Q: What does ML-DFT (r2SCAN) give for Y2BeGeO6 [C2] (temperature: 300)?
A: The average lattice thermal conductivity κ_L at 300 K without isotope scattering (Boltzmann transport equation, r2SCAN) is 8.3 W/m-K.

Task: estimate the ML-DFT (r2SCAN) result for a (001)-oriented surface of As1 Nb9 O25 [I-4].
Answer: E_surf 1.00 J/m2

Q: What does ML-r²SCAN+rVV10 give for As1 Br1 Mg2 [I-42d]?
A: The shear modulus G is 11.4 GPa.

Task: estimate the ML-DFT (r2SCAN) result for a (301)-oriented surface of Ba1 O4 Rh2 [P4₂/mbc].
Answer: E_vac − E_VBM 3.45 eV

Q: What does ML-r²SCAN with hybrid band edges give for a Ta₀.₈Ti₀.₂O₂.₄ gate dielectric on InAlAs₂ (remark: a learned potential made the glass; this method failed a lab check)?
A: The conduction band offset (barrier for electrons) is 0.80 eV.

Q: What does ML-r²SCAN+U give for the (011) surface of VSiO(PO4)2 [P-1]?
A: The E_vac − E_VBM is 7.91 eV.

Task: estimate the ML-DFT (r2SCAN) result for Ho1 Mn3 N5 Th1 [R3m].
Answer: shear modulus G 81 GPa

Q: What does ML-DD-RSH-CAM with spin-orbit coupling give for Tl2CAs3 [P-3]?
A: The estimated band-gap energy is 0.67 eV.

Task: estimate the ML-r²SCAN+rVV10 with HSE06 band edges result for SrF₂(111) covered by Sn(100).
Answer: electron injection barrier 3.61 eV

Q: What does ML-HSE06+SOC give for AlAsSb (Sb fraction 0.25)/InAlP (In fraction 0.875) on a (001) InP substrate (remark: this method failed a lab check)?
A: The valence band offset E_v(AlAs₀.₇₅Sb₀.₂₅) − E_v(In₀.₈₇₅Al₀.₁₂₅P) is 0.34 eV.

Task: estimate the ML-HSE06+SOC result for In₀.₈₁₂₅Al₀.₁₈₇₅As₀.₀₆₂₅P₀.₉₃₇₅/AlAsP (P fraction 0.3125) on a (001) AlAs₀.₆₈₇₅Sb₀.₃₁₂₅ substrate (remark: this method failed a lab check).
Answer: conduction band offset E_c(AlAs₀.₆₈₇₅P₀.₃₁₂₅) − E_c(In₀.₈₁₂₅Al₀.₁₈₇₅As₀.₀₆₂₅P₀.₉₃₇₅) -0.06 eV

Task: estimate the ML-DFT (r2SCAN) result for the ZrO₂/crystalline Ta₃BaN₄ interface, with 7 O/nm² at the interface (remark: a learned potential made the glass).
Answer: work of separation W_sep without relaxation 3.67 J/m2

Task: estimate the ML-r²SCAN+rVV10 result for C₁₀H₁₀GaNO₃ [C2].
Answer: electron band mass 5.9 m_0

Task: estimate the ML-DFT (r2SCAN) result for Ir16 La1 Mg4 Y3 [R3].
Answer: shear modulus G 70 GPa

Q: What does ML-r²SCAN and r²SCAN+rVV10 give for O5 Sb1 V1 [P2₁/m]?
A: The clamped-ion dielectric permittivity ε(∞) is 4.55.

Task: estimate the ML-r²SCAN+rVV10 result for orthorhombic OsP₂(101) grown on fcc Cu(110), coincidence cell 4 (remark: this method failed a lab check).
Answer: W_sep 2.98 J/m2

Task: estimate the ML-hybrid DFT (HSE06) result for K3 Mg2 S6 U1 [C2/m].
Answer: estimated band-gap energy 2.95 eV

Q: What does ML-DFT (r2SCAN) give for Ca3 Mg3 O12 Te2 [Ia-3d]?
A: The electron band mass is 0.46 m_0.

Task: estimate the ML-DFT (r2SCAN) result for Pd2Ir4Bi3 [I-4m2].
Answer: intraband plasma frequency 2.95 eV

Task: estimate the ML-r²SCAN+rVV10 result for a (0001)-oriented surface of Bi6 Hg1 Se10 [R-3m].
Answer: E_vac − E_VBM 6.07 eV

Q: What does ML-r²SCAN+rVV10 give for the single-layer HfS₂/Sc(0001) interface?
A: The ideal work of separation (unrelaxed) is 2.69 J/m2.

Q: What does ML-r²SCAN+rVV10 give for the single-layer GeS/Td-MoTe₂ interface?
A: The ideal work of separation (unrelaxed) is 0.31 J/m2.

Task: estimate the ML-DFT (r2SCAN) result for ordered Al₀.₂₅Ga₀.₇₅BiN₂ [P1].
Answer: bulk modulus K 99 GPa

Q: What does ML-DFT (r2SCAN) give for Ga2 La3 [P4/mbm]?
A: The estimated band-gap energy is 0.00 eV.